Estimates for ideal, clean interfaces

Within ML-r2SCAN+rVV10, Cc Cu$_{2}$GeS$_{3}$ (010) with a Pm-3m ErMg (110) overlayer (remark: this method failed a lab check: work of separation) is found to have a work of separation of 2.7 J/m².
Within ML-r2SCAN+rVV10, P63/mmc PtSn(10-11) on Fm-3m Al(110) is found to have a work of separation of 3.11 J/m².
Pbcm CaNb$_{2}$O$_{4}$ (100) with a P4/mmm FePt (001) overlayer was studied in ML-r2SCAN+rVV10 (remark: this method failed a lab check: work of separation), where its work of separation equals 1.59 J/m².
P-4m2 AlInAs2(001) [zincblende (100)] on Fd-3m ZnFe2O4(100) was studied in ML-r2SCAN+rVV10, where its work of separation equals 1.68 J/m².
Within ML-r2SCAN+rVV10, P6/mmm YCu$_{5}$ (0001) with an Im-3m Li (110) overlayer is found to have a work of separation of 2.06 J/m².
I41md NbAs(001) on Fd-3m HfMo2(100) was studied in ML-r2SCAN+rVV10, where its work of separation equals 5.01 J/m².
Within ML-r2SCAN+rVV10, R-3m RbTmO$_{2}$ (0001) with a P-3m1 CaO$_{2}$H$_{2}$ (0001) overlayer is found to have a work of separation of 0.35 J/m².
R-3m YOF (0001) with an I4/mmm BaO$_{2}$ (001) overlayer was studied in ML-r2SCAN+rVV10, where its work of separation equals 0.39 J/m².